Machine-learning estimates, not calculations

monoclinic HfO2 (P21/c), Nb on Hf's site next to Ni on Hf's site by ML-HSE06 -> association energy for Nb_Hf[1+] + Ni_Hf[2-] ⇌ (Nb_Hf-Ni_Hf)[1-] (> 0 is attractive) 0.65 eV